Estimates from a network trained on simulations (not simulated directly)

formula & symmetry & case & functional & remark & result \\
\hline
a-Al$_{31}$Sc$_{4.7}$Nb$_{3.1}$O$_{61.2}$ & - & - & ML-r²SCAN with HSE06's shift & a learned potential made the glass; this method failed a lab check & predicted Tauc bandgap E$_{g}$ 4.67 eV \\
IrSbP & P21/c & C on P's site & ML-r²SCAN with HSE06 band edges & further charges may be stable & (-1/0) level relative to the valence band maximum 0.02 eV \\
Cu$_{2}$ZnGeSe$_{2}$O$_{2}$(21-1) slab & C2 & - & ML-r2SCAN meta-GGA & - & IP 5.29 eV \\
NaRaSc(BO$_{3}$)$_{2}$ & R-3 & - & ML-r2SCAN meta-GGA & - & predicted band-gap energy 4.57 eV \\